compound & space group & method & room-temperature resistivity [micro-ohm cm] \\
\hline
NbTi$_7$N$_8$ & P6$_3$/mmc & ML-r²SCAN & 44.4 \\
HfMg6Ga3Ge2 & Cm & ML-r²SCAN & 33.7 \\
BiAu$_7$Cr & Cm & ML-GGA-PBEsol & 32.8 \\
Rh$_7$Er$_4$Ge$_6$ & Im$\bar{3}$m & ML-r²SCAN & 44.7 \\
Fe$_5$Ge$_3$ & C2/c & ML-GGA-PBEsol & 74 \\
Nb4Bi3 & R-3m & ML-GGA-PBEsol & 42.6 \\
Ir$_2$Zr$_3$Y & Fmm2 & ML-r²SCAN & 111 \\
AuCoCaP & P4/nmm & ML-r²SCAN & 24.5 \\
Sn$_{12}$Al$_4$ErBa$_3$ & Cmmm & ML-r²SCAN & 50 \\
Fe$_6$Nb$_9$Ta$_4$ & I$\bar{4}$m2 & ML-PBEsol+SOC & 71 \\
WPtMnMg$_3$ & C2/m & ML-r²SCAN & 38.7 \\
BaV$_6$SbIr$_2$Pt & R3 & ML-r²SCAN & 109 \\
Ge$_2$Te$_2$Se & P2$_1$/m & ML-r²SCAN & 89 \\
Bi$_2$PdCoLa & P2$_1$/m & ML-r²SCAN & 54 \\
Nb$_3$TiTa$_2$C$_6$ & R3m & ML-PBEsol+SOC & 29.3 \\
Ni$_3$Mg & I4/mmm & ML-GGA-PBEsol & 10.1 \\
Rh7Ti & Im-3m & ML-GGA-PBEsol & 9.7 \\
La2Co2PdPt3Au & Cm & ML-r²SCAN & 43.6 \\
Sc$_3$V & Pm$\bar{3}$m & ML-r²SCAN & 97 \\
CuWTi$_2$ & P4/mmm & ML-r²SCAN & 26.4 \\
P2SnTe & R-3m & ML-PBEsol+SOC & 30.1 \\
AlSn & R-3m & ML-PBEsol+SOC & 7.5 \\
Sn & I41/amd & ML-r²SCAN & 10.4 \\
AlAuZr & P$\bar{6}$2m & ML-r²SCAN & 65 \\